Surrogate-model predictions

Compound & Symmetry & Case & Functional & Remark & E(0/-) - E$_{VBM}$ [eV] \\
\hline
monoclinic HfO2 & P21/c & La on Hf's site next to Li on Hf's site & ML-HSE & shallow levels aren't counted & 1.09 \\